Q: What does ML-HSE06 + spin-orbit coupling give for the Al$_x$Ga$_{1-x}$Sb (x = 0.625)/GaSb heterojunction (substrate: InP(001)) (remark: this method failed a lab check)?
A: The valence band lineup (Al$_{0.625}$Ga$_{0.375}$Sb measured from GaSb) is -0.3 eV.

Q: What does ML-HSE06 + spin-orbit coupling give for the Si/In$_x$Al$_{1-x}$As (x = 0.5625) heterojunction (substrate: Si$_{0.25}$Ge$_{0.75}$(001)) (remark: this method failed a lab check)?
A: The valence band lineup (Si measured from In$_{0.5625}$Al$_{0.4375}$As) is -0.1 eV.

Task: estimate the ML-HSE06 + spin-orbit coupling result for GaAs0.0625Sb0.9375/In0.8125Al0.1875P on InP(001) (remark: this method failed a lab check).
Answer: valence band lineup (GaAs$_{0.0625}$Sb$_{0.9375}$ measured from In$_{0.8125}$Al$_{0.1875}$P) 1.3 eV

Task: estimate the ML-HSE06 + spin-orbit coupling result for the GaP$_{1-x}$Sb$_x$ (x = 0.4375)/Si$_{1-x}$Sn$_x$ (x = 0.0625) heterojunction (substrate: Si$_{0.75}$Ge$_{0.25}$(001)) (remark: this method failed a lab check).
Answer: valence band lineup (GaP$_{0.5625}$Sb$_{0.4375}$ measured from Si$_{0.9375}$Sn$_{0.0625}$) 0.6 eV

Task: estimate the ML-HSE06 + spin-orbit coupling result for the In$_{0.0625}$Ga$_{0.9375}$As$_{0.75}$P$_{0.25}$/In$_{0.0625}$Al$_{0.875}$Ga$_{0.0625}$As heterojunction (substrate: GaAs$_{0.6875}$P$_{0.3125}$(001)) (remark: this method failed a lab check).
Answer: valence band lineup (In$_{0.0625}$Ga$_{0.9375}$As$_{0.75}$P$_{0.25}$ measured from In$_{0.0625}$Al$_{0.875}$Ga$_{0.0625}$As) 0.4 eV

Q: What does ML-HSE06 + spin-orbit coupling give for the In$_x$Ga$_{1-x}$Sb (x = 0.25)/In$_{0.3125}$Al$_{0.25}$Ga$_{0.4375}$Sb heterojunction (substrate: In$_{0.125}$Al$_{0.875}$Sb(001)) (remark: this method failed a lab check)?
A: The valence band lineup (In$_{0.25}$Ga$_{0.75}$Sb measured from In$_{0.3125}$Al$_{0.25}$Ga$_{0.4375}$Sb) is 0.1 eV.

Q: What does ML-HSE06 + spin-orbit coupling give for the Al$_x$Ga$_{1-x}$Sb (x = 0.75)/In$_{0.4375}$Ga$_{0.5625}$As$_{0.75}$Sb$_{0.25}$ heterojunction (substrate: GaAs(001)) (remark: this method failed a lab check)?
A: The valence band lineup (Al$_{0.75}$Ga$_{0.25}$Sb measured from In$_{0.4375}$Ga$_{0.5625}$As$_{0.75}$Sb$_{0.25}$) is 0.3 eV.

Q: What does ML-HSE06 + spin-orbit coupling give for In0.5Ga0.5As/GaAs0.75P0.125Sb0.125 on In0.3125Ga0.6875As0.9375P0.0625(001) (remark: this method failed a lab check)?
A: The valence band lineup (In$_{0.5}$Ga$_{0.5}$As measured from GaAs$_{0.75}$P$_{0.125}$Sb$_{0.125}$) is -0.1 eV.

Task: estimate the ML-HSE06 + spin-orbit coupling result for the Ge/In$_x$Al$_{1-x}$As (x = 0.25) heterojunction (substrate: GaSb(110)) (remark: this method failed a lab check).
Answer: valence band lineup (Ge measured from In$_{0.25}$Al$_{0.75}$As) 0.9 eV

Task: estimate the ML-HSE06 + spin-orbit coupling result for the In$_x$Al$_{1-x}$As (x = 0.75)/In$_{0.4375}$Al$_{0.5}$Ga$_{0.0625}$As$_{0.375}$P$_{0.625}$ heterojunction (substrate: Zn$_{0.625}$Cd$_{0.375}$Se(001)) (remark: this method failed a lab check).
Answer: valence band lineup (In$_{0.75}$Al$_{0.25}$As measured from In$_{0.4375}$Al$_{0.5}$Ga$_{0.0625}$As$_{0.375}$P$_{0.625}$) 0.5 eV

Q: What does ML-HSE06 + spin-orbit coupling give for GaAs0.4375P0.5625/ZnSe0.9375Te0.0625 on In0.125Al0.875As(001) (remark: this method failed a lab check)?
A: The valence band lineup (GaAs$_{0.4375}$P$_{0.5625}$ measured from ZnSe$_{0.9375}$Te$_{0.0625}$) is 0.6 eV.

Task: estimate the ML-HSE06 + spin-orbit coupling result for the Si$_{1-x}$Sn$_x$ (x = 0.03125)/In$_x$Ga$_{1-x}$P (x = 0.3125) heterojunction (substrate: GaAs$_{0.5}$P$_{0.5}$(001)) (remark: this method failed a lab check).
Answer: valence band lineup (Si$_{0.96875}$Sn$_{0.03125}$ measured from In$_{0.3125}$Ga$_{0.6875}$P) 0.3 eV

Q: What does ML-HSE06 + spin-orbit coupling give for the GaAs/Al$_{0.9375}$Ga$_{0.0625}$As$_{0.8125}$P$_{0.1875}$ heterojunction (substrate: In$_{0.4375}$Ga$_{0.5625}$As(001)) (remark: this method failed a lab check)?
A: The valence band lineup (GaAs measured from Al$_{0.9375}$Ga$_{0.0625}$As$_{0.8125}$P$_{0.1875}$) is 0.6 eV.

Task: estimate the ML-HSE06 + spin-orbit coupling result for the Zn$_x$Cd$_{1-x}$Se (x = 0.3125)/AlAs$_{1-x}$Sb$_x$ (x = 0.4375) heterojunction (substrate: AlP$_{0.5}$Sb$_{0.5}$(110)) (remark: this method failed a lab check).
Answer: valence band lineup (Zn$_{0.3125}$Cd$_{0.6875}$Se measured from AlAs$_{0.5625}$Sb$_{0.4375}$) -0.9 eV

Task: estimate the ML-HSE06 + spin-orbit coupling result for the CdS$_{1-x}$Se$_x$ (x = 0.4375)/CdS$_{1-x}$Se$_x$ (x = 0.5625) heterojunction (substrate: InAs(001)) (remark: this method failed a lab check).
Answer: valence band lineup (CdS$_{0.5625}$Se$_{0.4375}$ measured from CdS$_{0.4375}$Se$_{0.5625}$) 0.0 eV

Q: What does ML-HSE06 + spin-orbit coupling give for the CdS/Si$_{1-x}$Ge$_x$ (x = 0.21875) heterojunction (substrate: Ge(110)) (remark: this method failed a lab check)?
A: The valence band lineup (CdS measured from Si$_{0.78125}$Ge$_{0.21875}$) is -1.4 eV.

Task: estimate the ML-HSE06 + spin-orbit coupling result for the In$_{0.8125}$Ga$_{0.1875}$As$_{0.8125}$Sb$_{0.1875}$/InP heterojunction (substrate: GaP$_{0.0625}$Sb$_{0.9375}$(001)) (remark: this method failed a lab check).
Answer: valence band lineup (In$_{0.8125}$Ga$_{0.1875}$As$_{0.8125}$Sb$_{0.1875}$ measured from InP) 0.5 eV

Q: What does ML-HSE06 + spin-orbit coupling give for the In$_x$Ga$_{1-x}$Sb (x = 0.3125)/InAs$_{1-x}$Sb$_x$ (x = 0.5) heterojunction (substrate: In$_{0.6875}$Ga$_{0.3125}$Sb(001)) (remark: this method failed a lab check)?
A: The valence band lineup (In$_{0.3125}$Ga$_{0.6875}$Sb measured from InAs$_{0.5}$Sb$_{0.5}$) is 0.3 eV.

Task: estimate the ML-HSE06 + spin-orbit coupling result for AlAs0.6875Sb0.3125/In0.1875Ga0.8125As on AlAs0.25P0.75(110) (remark: this method failed a lab check).
Answer: valence band lineup (AlAs$_{0.6875}$Sb$_{0.3125}$ measured from In$_{0.1875}$Ga$_{0.8125}$As) 0.0 eV

Q: What does ML-HSE06 + spin-orbit coupling give for the Si$_{1-x}$Ge$_x$ (x = 0.21875)/Ge$_{1-x}$Sn$_x$ (x = 0.09375) heterojunction (substrate: Si(110)) (remark: this method failed a lab check)?
A: The valence band lineup (Si$_{0.78125}$Ge$_{0.21875}$ measured from Ge$_{0.90625}$Sn$_{0.09375}$) is -1.1 eV.

Q: What does ML-HSE06 + spin-orbit coupling give for the In$_{0.625}$Al$_{0.25}$Ga$_{0.125}$P/In$_{0.625}$Al$_{0.375}$As$_{0.8125}$Sb$_{0.1875}$ heterojunction (substrate: GaAs(110)) (remark: this method failed a lab check)?
A: The valence band lineup (In$_{0.625}$Al$_{0.25}$Ga$_{0.125}$P measured from In$_{0.625}$Al$_{0.375}$As$_{0.8125}$Sb$_{0.1875}$) is -0.9 eV.

Task: estimate the ML-HSE06 + spin-orbit coupling result for the MgTe/Zn$_{0.125}$Cd$_{0.125}$Mg$_{0.75}$Te heterojunction (substrate: MgSe$_{0.3125}$Te$_{0.6875}$(110)) (remark: this method failed a lab check).
Answer: valence band lineup (MgTe measured from Zn$_{0.125}$Cd$_{0.125}$Mg$_{0.75}$Te) -0.2 eV

Q: What does ML-HSE06 + spin-orbit coupling give for In0.8125Al0.1875P/In0.25Al0.75As0.125P0.875 on GaSb(110) (remark: this method failed a lab check)?
A: The valence band lineup (In$_{0.8125}$Al$_{0.1875}$P measured from In$_{0.25}$Al$_{0.75}$As$_{0.125}$P$_{0.875}$) is 0.0 eV.

Q: What does ML-HSE06 + spin-orbit coupling give for the Ge/In$_{0.5625}$Al$_{0.4375}$As$_{0.75}$Sb$_{0.25}$ heterojunction (substrate: GaAs$_{0.75}$P$_{0.25}$(110)) (remark: this method failed a lab check)?
A: The valence band lineup (Ge measured from In$_{0.5625}$Al$_{0.4375}$As$_{0.75}$Sb$_{0.25}$) is 0.2 eV.